Properties predicted by machine learning for real and hypothetical materials (not first-principles results):

Within ML-r²SCAN+U, Bi2MgCeO6 in R3 (T = 300 K) is found to have a percentage of lattice thermal conductivity from wave-like tunnelling of 20.1.
triclinic FeAg$_2$SnTeSe$_3$ in No. 2 (temp. 300 K) was studied in ML-r²SCAN, where its percentage of lattice thermal conductivity from wave-like tunnelling equals 23.8.
tetragonal Cs$_4$Rb$_9$B$_3$Te$_{15}$ in No. 139 (temp. 300 K) was studied in ML-r²SCAN+rVV10, where its percentage of lattice thermal conductivity from wave-like tunnelling equals 35.2.
Within ML-r²SCAN+rVV10, orthorhombic K$_2$PtS$_2$ in No. 71 (temp. 300 K) is found to have a percentage of lattice thermal conductivity from wave-like tunnelling of 2.3.
orthorhombic Ba$_2$SbInTe$_5$ in No. 36 (temp. 300 K) was studied in ML-r²SCAN+rVV10, where its percentage of lattice thermal conductivity from wave-like tunnelling equals 16.4.
Within ML-r²SCAN+rVV10, rhombohedral Zn$_3$O$_2$Se in No. 166 (temp. 300 K) is found to have a percentage of lattice thermal conductivity from wave-like tunnelling of 4.3.
Within ML-r²SCAN, CdGa4S7 in P422 (at 300 K) is found to have a percentage of lattice thermal conductivity from wave-like tunnelling of 4.3.
Within ML-r²SCAN, CsK3Y4Ti4O16 in P41212 (at 300 K) is found to have a percentage of lattice thermal conductivity from wave-like tunnelling of 25.3.